Surrogate-model predictions

When the Cl_C-Cl_C pair in 4H-SiC is calculated with ML-estimated HSE06 (remark: shallow levels aren't counted), the ε(0/-1) above the valence band maximum is 3.05 eV.
We ran ML-estimated HSE06 on a single W atom replacing Hf in the first coordination shell of Ta substituting for Hf in monoclinic HfO2 (P21/c) (remark: shallow levels aren't counted) and found that its thermodynamic +2/+1 level above the valence band is 3.28 eV.
When a Mg_Al substitution paired with Mn on the Al site in theta-Al2O3 is calculated with surrogate HSE06 (remark: shallow levels aren't counted), the location of ε(0/-1) above the valence band edge is 2.33 eV.
When Al on the Hf site paired with a Re_Zr substitution in HfZrO4 (Pc) (an ordered alloy) is calculated with ML-estimated HSE06 (remark: shallow levels aren't counted), the energy of the -4/-5 transition above the valence band top is 5.52 eV.
When In at a La site paired with Ta at an Al site in rhombohedral perovskite LaAlO3 is calculated with ML-HSE06 (remark: shallow levels aren't counted), the ε(+2/+1) referenced to the valence band edge is 4.44 eV.
When a complex of As in place of one Ge atom and Nb in place of one Si atom in zinc-blende SiGe (F-43m) (an ordered alloy) is calculated with ML-estimated HSE06 (remark: shallow levels aren't counted), the thermodynamic charge transition level (+2/+1) from the valence band is 0.04 eV.
We ran ML-predicted HSE06 on a complex of one Co atom in an interstitial position and an extra Li atom between lattice sites at nearest-neighbour separation in monoclinic ZrO2 (remark: shallow levels aren't counted) and found that its transition level above valence band (+1/0) is 4.52 eV.
We ran ML-predicted HSE06 on substitutional Cu on the Si sublattice paired with Ga at a Si site in α-quartz SiO2 (remark: shallow levels aren't counted) and found that its -1/-2 level relative to the VBM is 2.81 eV.
We ran ML-predicted HSE06 on the C_As-Zn_B pair in zinc-blende BAs (remark: shallow levels aren't counted) and found that its thermodynamic 0/-2 level above the valence band is 0.71 eV.
We ran estimated HSE06 on beryllium in place of one boron atom paired with a nickel atom at an interstitial site in h-BN (P63/mmc) (remark: shallow levels aren't counted) and found that its ε(+1/0) above the valence band maximum is 1.6 eV.
We ran ML-predicted HSE06 on Sr occupying one Al site and Zn on the Al sublattice on neighbouring sites in wurtzite AlN (remark: shallow levels aren't counted) and found that its transition level above valence band (0/-1) is 1.14 eV.
We ran ML-HSE06 on the Ti_In-V_Ga pair in InGaZnO4 (P2/m) (an ordered alloy) (remark: shallow levels aren't counted) and found that its thermodynamic -1/-2 level above the valence band is 1.35 eV.
When a nearest-neighbor pair of a P atom occupying a Si site and Br replacing an O atom in HfSiO4 (I41/amd) is calculated with ML-HSE06 (remark: shallow levels aren't counted), the thermodynamic charge transition level (+2/0) from the valence band is 4.71 eV.